Neural-network predictions

The (112) surface of LaAuSSi2 in I-4m2 was studied in ML-r2SCAN, where its work function equals 4.0 eV.
Within ML-HSE06, BaNa4ThBeF12 in I-4m2 is found to have an estimated band gap of 8.9 eV.
Within an ML model of the study of a defect (r²SCAN, against HSE06's band edges), a P-on-S substitution (P_S) in Cu2InAlSeS3 in P1 (remark: further charges may be stable) is found to have a formation energy of the defect with the Fermi level at mid-gap, under growth conditions that favour it of 0.9 eV.
C20H28Na2O26Pb in C2/m was studied in ML-HSE06, where its estimated band gap equals 3.4 eV.
cation-ordered wurtzite Zn3WN4 was studied in ML-HSE06, where its optical permittivity ε_opt equals 5.9.
Within ML-r2SCAN, a dilute La solute in body-centered cubic Ta is found to have a ΔH_sol (elemental solute reference) of 2.9 eV.
Bi(0001) on TaN-ended Ta2N(11−21) (ε-Fe2N structure) was studied in ML-r²SCAN+rVV10 (remark: this method failed a lab check), where its work of interfacial separation per unit area equals 1.5 J/m2.
Sc3PbN in Pm-3m was studied in ML-r²SCAN+rVV10, where its shear modulus G equals 77 GPa.
Within ML-r2SCAN, NaSb(BO3)2 in P21/c is found to have an estimated band gap of 4.2 eV.
Tl2GeSe2S in C2/m was studied in ML-HSE06, on the structure from r²SCAN+rVV10, where its high-frequency dielectric constant (HSE06) equals 7.4.
Within ML-r2SCAN, the (111) surface of SrIrZn3 in Pm-3m is found to have a surface formation energy of 1.0 J/m2.
Within ML-r2SCAN, a-Si0.44Sr0.37Zn0.19O0.994N0.297 (remark: a learned potential made the glass) is found to have a formation energy per atom of -2.5 eV per atom.